Compound, Space group, System, Method, Result
(2 0 1)-oriented LiRu2Ge2 surface, "Cmm2, No. 35", -, ML-DFT (r2SCAN), work function 4.28 eV
NbPd, "P4/mmm, No. 123", "Nb and Pd on each other's sites, charge: 0", ML-DFT (r2SCAN), energy to exchange two nearby atoms 1.23 eV